Rough figures, taken from calculations and perturbed at random.

System: CdAs₂O₆(10-10) (P-31m) deposited on Tl₂PtCl₆(100) (Fm-3m); functional: approximate r²SCAN+rVV10 with HSE06 band edges; VBO (CdAs₂O₆ − Tl₂PtCl₆): -3.87 eV.
System: Fm-3m SrS(100) on Cmce Ta3I7(001); functional: approximate r²SCAN+rVV10 with HSE06 band edges; VBO (SrS − Ta₃I₇): about -0.03 eV.
With approximate r²SCAN+rVV10 with HSE06 band edges, the VBO (HgF₂ − SrTa₂O₆) for HgF₂(110) (Fm-3m) deposited on SrTa₂O₆(100) (Pnma) is about -0.98 eV.
With the approximate r²SCAN+rVV10 with HSE06 band edges functional, the VBO (NaMgAs − InPO₄) for NaMgAs(101) (P4/nmm) deposited on InPO₄(112) (Cmcm) works out to 4.4 eV.
